{"compound": "BaNa2SrY2Cl12", "space_group": "P-31c, no. 163", "method": "ML-r²SCAN+rVV10", "effective mass of a hole (m*_h) [m0]": 7}
{"compound": "Sr3Ga8Ti3O20", "space_group": "Cmcm, no. 63", "method": "ML-r²SCAN+U", "effective mass of a hole (m*_h) [m0]": 21}